Estimated by a model fitted to DFT

crystal	symmetry	case	theory	remark	result
monoclinic HfO2	P21/c	Se on the O site paired with Zr in place of one Hf atom	surrogate HSE06	-	neutral binding energy 0.06 eV
AlN	-	interstitial Hf with charge +2, wurtzite	ML-predicted HSE06	-	migration barrier 2.01 eV
4H-SiC	-	complex of Ag substituting for C and B at a C site	ML-HSE06	-	pair binding energy (Ag_C(-1) + B_C(-1) → Ag_C–B_C(-2)) 0.28 eV
theta-Al2O3	C2/m	In in place of one Al atom paired with Li substituting for Al	ML-predicted HSE06	-	binding energy (positive if they attract) (between neutral defects) 0.11 eV
monoclinic ZrO2	P21/c	one Ti atom in place of a host Zr atom as a nearest neighbour of one W atom in place of a host Zr atom	ML-estimated HSE06	shallow levels aren't counted	+2/+1 level below the conduction band minimum 2.17 eV
bulk 2H-WS2	-	interstitial Ge atoms carrying total charge +2	estimated r2SCAN	-	long-range migration barrier 1.27 eV
β-Si3N4	-	niobium at a silicon site paired with tin in place of one silicon atom	ML-predicted HSE06	shallow levels aren't counted	energy of the 0/-1 transition above the valence band top 3.6 eV
β-Ga2O3	-	Sc at a site normally held by Ga as a nearest neighbour of Nb on the Ga sublattice	ML-HSE06	-	fixed-charge binding energy for Nb_Ga(+1) + Sc_Ga(0) → Nb_Ga–Sc_Ga(+1) 0.1 eV
wurtzite GaN	-	nearest-neighbor pair of iron on the gallium site and chlorine at a nitrogen site	ML-HSE06	-	equilibrium binding energy at the conduction band's bottom 1.36 eV
WSe2	P63/mmc	La atom at an interstitial site [+3], bulk 2H	ML-HSE06	-	diffusion barrier 1.71 eV
cubic BN	-	vacancy-mediated Br_N (V_N partner) carrying total charge +3	ML-estimated r2SCAN	-	long-range migration barrier 6.25 eV
diamond cubic Si	Fd-3m	Pd_Si substitution next to a Mn atom at an interstitial site	surrogate HSE06	-	binding energy of the 0 complex 1.46 eV
α-quartz SiO2	-	zirconium atom occupying a silicon site paired with a nitrogen atom at an interstitial site	ML-predicted HSE06	-	stabilization energy of the pair in Zr_Si(0) + N_i(+1) → Zr_Si–N_i(+1) 0.49 eV
Ru	P63/mmc	Al migration by the vacancy mechanism, hcp, on Ru's site, paired with a vacancy of Ru	estimated r2SCAN	-	migration barrier 2.12 eV
HfZrO4	Pc	Ti substituting for Hf directly beside a single Na interstitial, an ordered alloy	surrogate HSE06	shallow levels aren't counted	+2/+1 charge-state transition energy above the VBM 0.48 eV